Learned estimates of DFT results for possibly hypothetical materials.

ML-r2SCAN+rVV10 predicts that face-centered cubic Au(100) deposited on rhombohedral Sr3P2O8(01-12) (remark: this method failed a lab check) has an ideal work of separation (W_sep) of 0.65 J/m². ML-r2SCAN+rVV10 predicts that ScPS3 (Pnma) (temperature: 300) has a κ_L (avg., isotopically pure, 300 K, r2SCAN-BTE) of 5.6 W/m-K.